Predictions of a model fitted to DFT (not first-principles results)

ML-DD-RSH-CAM predicts that W_Ta in Li8 Nb7 O24 Ta1 [R3] (remark: further charges may be stable) has a (0/-) level relative to the valence band maximum of 4.90 eV. ML-hybrid DFT (HSE06) predicts that Va_K in K2 O7 W2 [P-1] (remark: further charges may be stable) has a (0/-) level relative to the valence band maximum of 0.91 eV. ML-DD-RSH-CAM predicts that Va_Cu in Ba2 Cu1 P3 Zn2 [P6_3/mmc] (remark: further charges may be stable) has a (0/-) level relative to the valence band maximum of 0.01 eV. ML-hybrid DFT (HSE06) gives As_O in Cu1 Nb3 O8 [P2_1/c] (remark: further charges may be stable) a (0/-) level relative to the valence band maximum of 0.55 eV. ML-r2SCAN+rVV10 with HSE06 band edges predicts that Se vacancy in Li6La2Mg3Be9Se18 [P-1] (remark: further charges may be stable) has a (0/-) level relative to the valence band maximum of 2.88 eV. ML-hybrid DFT (HSE06) predicts that H vacancy in K2B6H6 [Fm-3m] (remark: further charges may be stable) has a (0/-) level relative to the valence band maximum of 4.89 eV. ML-hybrid DFT (HSE06) gives Li_Sn in F6 Sn1 Zn1 [R-3] (remark: further charges may be stable) a (0/-) level relative to the valence band maximum of 1.84 eV. ML-r2SCAN with HSE06 band edges predicts that C_As in As1 Ca1 F1 Mg1 O4 [C2/c] (remark: further charges may be stable) has a (0/-) level relative to the valence band maximum of 2.28 eV.